| crystal | symmetry | system | theory | remark | result |
|---|---|---|---|---|---|
| Mg3Re2TcNi4O14 | P1 | - | ML-DFT (r2SCAN) | - | static dielectric constant 14 |
| PbS(100)/MgF2(101) heterojunction | - | - | ML-r2SCAN+rVV10 with HSE06 band edges | - | valence offset (film less substrate) 5.8 eV |
| interface between crystalline Zr3AlC4 and a-HfO2, with 4.5 O/nm² at the interface | - | - | ML-DFT (r2SCAN) | a learned potential made the glass | unrelaxed work of separation 3.4 J/m² |
| lead nickel sulfide (Pb15NiS48) | P1 | - | ML-hybrid DFT (HSE06) | - | predicted band gap 0.9 eV |
| La4RhTe3 | Pm-3m | (210) surface | ML-r2SCAN+rVV10 | - | surface energy 0.8 J/m² |
| Sb(0001) coating on MoSi-terminated Mo5Si3(110) | - | - | ML-r2SCAN+rVV10 | this method failed a lab check | work of separation 1.8 J/m² |
| Hf2Zr6Ta3Ga9Sn16 | P3m1 | - | ML-DFT (r2SCAN) | - | plasma frequency 3.1 eV |
| Cs(100)/SrTa4O11(10-12) Schottky contact | - | - | ML-r2SCAN+rVV10 with HSE06 band edges | this method failed a lab check | electron barrier 0.5 eV |
| Bi(01-12) grown on Cu2HgGeS4(110) | - | - | ML-r2SCAN+rVV10 | this method failed a lab check | work of separation 0.6 J/m² |
| V2O5(001)/LaOF(101) heterojunction | - | - | ML-r2SCAN+rVV10 with HSE06 band edges | - | valence offset (film less substrate) -1.8 eV |
| AlCoO3 | R3c | - | ML-hybrid DFT (HSE06) | - | predicted band gap 4.0 eV |
| Cs3Cd2Sb3Te2S9 | I-42m | - | ML-hybrid DFT (HSE06) | - | predicted band gap 2.5 eV |
| amorphous W37Ti30N23La10 oxide | - | - | ML-DFT (r2SCAN) | a learned potential made the glass | static dielectric constant 15 |
| CsSmSiSe4 | P2_12_12_1 | - | ML-r2SCAN and r2SCAN+rVV10 | - | static dielectric constant 9 |
| a-Zn0.9Zr0.1O1.1 in contact with SiGe | - | - | ML-r2SCAN with hybrid band edges | a learned potential made the glass; this method failed a lab check | electron barrier -0.3 eV |
| amorphous Sb69Y31 oxynitride with 40% N | - | - | an ML model of a learned potential | - | density 5.2 g/cm³ |